These calculated values have been blurred a little, so none is exact.

Based on approximate r²SCAN, the ΔE_seg per defect for a Σ5(210) Cu grain boundary (variant 2) co-doped with C (interstitial site 1 and the spacious substitutional site) and O (interstitial sites 2 and 3) is estimated at -1.10 eV.
Using approximate r²SCAN, we find that the trap level E_t − E_v (2+/+) for a defect pair of a lanthanum atom occupying a hafnium lattice site and a tungsten atom occupying a hafnium lattice site in baddeleyite-type HfO2 is -0.06 eV.
If you need the binding energy E_b for N_{O}^5+ + V_{O}^2+ ⇌ (N_{O}–V_{O})^7+ (energy cost of separating the pair) for N on O's site next to a vacancy of O in HfO2 (Pca21) (remark: the host may rearrange around N_O–v_O(+7); N_O–v_O(+7) may not be converged; the host may rearrange around N_O(+5); N_O(+5) may not be converged; a level of N_O–v_O may be missing), approximate PBE0 gives -0.80 eV.
The value we adopt for the approximate r²SCAN+rVV10 ideal work of separation (W_sep) of silicon triboride (100) with a tin telluride (100) overlayer is about 1.55 J/m^2.
Checked the approximate r²SCAN+rVV10 rigid work of separation for 1L-WS2 contacted by silver(111) and got 0.31 J/m^2.
We report the approximate HSE06 binding energy E_b for neutral pair from neutral constituents (energy cost of separating the pair) for a defect pair of a nitrogen atom occupying an oxygen lattice site and hydrogen in an interstitial position in A-type La2O3 as about 4.4 eV.
Approximate r²SCAN puts the binding energy E_b for Sc_{Hf}^- + F_{i}^0 ⇌ (Sc_{Hf}–F_{i})^- (energy cost of separating the pair) for a defect pair of a scandium atom occupying a hafnium lattice site and fluorine in an interstitial position in monoclinic HfO2 (remark: the host may rearrange around Sc_Hf–F_i(-1); Sc_Hf–F_i can rearrange into a lower defect; the host may rearrange around F_i(0); F_i can rearrange into a lower defect) at about 0.57 eV.
Going by approximate HSE06, the E_mig along [0 0 1] for Hf migration by the interstitial mechanism in TiO2 (P42/mnm, rutile, charge +4) (remark: In r2SCAN a form with the displaced host atom further from the guest, or the host further rearranged, lies up to 0.6 eV below the lowest compact form) should be 1.53 eV.
The trap level E_t − E_v (+/0) obtained with approximate HSE06 for a zinc monovacancy in zinc-blende SeZn (F-43m) (remark: the host may rearrange around v_Zn(+1)) is -0.23 eV.
